Properties predicted by machine learning for materials that may not exist:

At the ML-HSE06 level, BiAlS₃ [Cmmm] shows an ε_inf of 7.28.
At the ML-r²SCAN+rVV10 with HSE06 band edges level, Pm-3m RuAl(110) on C2/c Y2SiO5(10-1) (remark: this method failed a lab check) shows an electron Schottky barrier of 2.45 eV.
At the ML-r²SCAN level, Ga-doped Ti at 650 K shows a free energy of grain boundary segregation of -0.25 eV.
According to an ML model of a dielectric-dependent hybrid with spin–orbit coupling, β-Al0.5In0.5GaO3/β-Al0.75In0.25GaO3 on β-Al0.5In0.5GaO3(001) (remark: this method failed a lab check) has a CBO (β-Al₀.₇₅In₀.₂₅GaO₃ − β-Al₀.₅In₀.₅GaO₃) of 0.38 eV.
According to ML-r²SCAN, AlN (000-1) with an YZn₃ overlayer has an interfacial energy σ of 1.53 J m⁻².
According to ML-r²SCAN+rVV10 with HSE06 band edges, a film of R-3 BiI₃ (01-12) on F-43m ZrCoBi (100), fit 3 has a VBO (BiI₃ − ZrCoBi) of -1.28 eV.
According to ML-r²SCAN+U, CaCu₂O₄ [Pbcm] (remark: without LO-TO splitting) has a top zone-centre optical mode of 705 cm⁻¹.
At the ML-r²SCAN+rVV10 with HSE06 band edges level, Sb_Ba in BaThSb₂ [R-3m] (remark: further charges may be stable) shows a (+/0) level relative to the valence band maximum of 0.38 eV.